These calculated values have been blurred a little, so none is exact

Task: estimate the approximate hybrid DFT (HSE06) result for P hopping between interstitial positions in β-Ga2O3 (space group C2/m) (q=+5) (remark: In r2SCAN a form with the displaced host atom further from the guest, or the host further rearranged, lies up to 0.2 eV below the lowest compact form).
Answer: E_mig along [0 1 0] 1.84 eV